an ML model of a dielectric-dependent hybrid + spin-orbit coupling predicts that the interface of lead titanate with potassium niobate, pseudomorphic on AgNbO₃(001) (remark: this method failed a lab check) has an electron barrier from the first layer into the second of -0.56 eV.

an ML model of a dielectric-dependent hybrid + spin-orbit coupling predicts that the interface of β-AlGa₀.₇₅In₀.₂₅O₃ with β-Ga₂O₃, pseudomorphic on β-AlGaO₃(010) (remark: this method failed a lab check) has an electron barrier from the first layer into the second of -0.62 eV.